README: all listed values are machine-learned estimates of what the stated method would give and should not be cited as calculations or measurements. Some random noise has been added.

Density functional theory with estimated r2SCAN+rVV10 puts the interfacial work of separation (both surfaces relaxed, impurity retained by the one that binds it more strongly) for In(101) on Ti-terminated Ti₅Si₃(0001) with zirconium at 0.81 monolayer coverage where the two meet (remark: this method has passed no lab check, and failed one on pairs that react) at 2.90 J/m^2.
Next is the Al_i defect at the interface of a-Dy₀.₆Hf₀.₄O₁.₇ on SiGe₃(001) (remark: an idealized interface; a learned potential made the glass), where estimated r2SCAN meta-GGA puts the bulk-to-interface transfer energy (dopant energy at the best interface site minus that in the semiconductor) at about -7.4 eV.
We report the estimated HSE06 hybrid DFT cluster binding energy (isolated neutral vacancy and dopants minus the neutral cluster) for a vacancy whose nearest neighbours include three Mg in Ge as about 3.3 eV.
Estimated r2SCAN meta-GGA | PdSi (MnP type) on Si(110) with one nitrogen atom in an interstitial position at the interface (remark: an idealized interface) | minimum segregation energy (interface minus semiconductor interior, at the most favourable site) | -0.9 eV
Here the binding energy (neutral pair from neutral constituents, energy released on pairing) for the antimony-niobium pair (Sb_Se–Nbᵢ) in zinc blende ZnSe (F4̄3m) is given by estimated HSE06 hybrid DFT as 2.9 eV.
For Pd(001) on PbF₂(111) with boron at 8.9 atoms per nm² where the two meet (remark: this method failed a lab check: a work of adhesion's change between two substrates), estimated r2SCAN+rVV10 gives the relaxed interfacial work of separation as 0.6 J/m^2.
Method: estimated HSE06 hybrid DFT; property: complex binding energy (neutral defects, > 0 is attractive); structure: Cl on O's site next to interstitial Mn in rutile SnO2 (P42/mnm); value: about -0.15 eV.
The estimated HSE06 hybrid DFT pair binding energy (positive if bound) for neutral defects for F_i-Nb_Y in cubic yttrium oxide (No. 206) is 4.7 eV.
Estimated HSE06 hybrid DFT | a V_Ge-Y_Si pair in zinc blende SiGe (compositionally ordered alloy) | binding energy (positive if they attract) (between neutral defects) | 2.9 eV
